Rough figures, taken from calculations and perturbed at random

| Crystal | Space group | System | Functional | Result |
|---|---|---|---|---|
| InGaZnO4 | P2/m | Sn_Ga-Sn_In complex, an ordered alloy | approximate HSE06 | binding energy (positive if they attract) (Sn_Ga(+1) + Sn_In(+1) → Sn_Ga–Sn_In(+2)) -0.67 eV |
| β-Ga2O3 | - | Li on Ga's site next to Si on Ga's site | approximate HSE06 | charge-conserving binding energy for Li_Ga(-1) + Si_Ga(+1) → Li_Ga–Si_Ga(0) 0.66 eV |